# Estimates from a network trained on simulations for known or invented materials (not simulated directly)

Calculations on MgI [C2/m] with ML-HSE06 yield a predicted band gap E_g of 1.5 eV. Calculations on Sn4Mg2Ag [R-3m, #166] with ML-r2SCAN yield a plasma frequency ω_p of 6.4 eV. Calculations on Sn and La on each other's sites in La10Sn3Ge3 [P-62m] (charge: 0) with ML-r2SCAN yield a formation energy of a close antisite pair of 2.6 eV. With ML-r2SCAN, we obtain for amorphous 55HfO2–45ZnO (mol%) (remark: a learned potential made the glass) a static dielectric constant of 17.